Estimates, from a fitted model

Columns: ML-estimated thermal conductivity κ [W/m·K]; ML-estimated formation enthalpy per atom [eV per atom]; ML-estimated Young modulus [gigapascals]; ML-estimated volume per atom [Å³ per atom]
TbAgS2, 0.98 -1.5 66 22.3
Ti2Cs2O3 (R-3m, rhombohedral), 1.91 -2.2 69 20.4
Cu0.55Li0.4In0.73As0.27S2, 1.20 -0.71 54 21.3
Al2TeS2, 2.85 -1.1 49.1 25.3
CdZrCsF7, 0.98 -3.4 48.5 16.68
Zr0.87Ti0.13CoSb (F-43m, cubic), 11.5 -0.77 199 18.43
Ag2Ge0.33Zr0.67S3, 0.320 -0.73 47.3 21.1
SnCs2BaSe4, 0.58 -1.4 22.9 37.0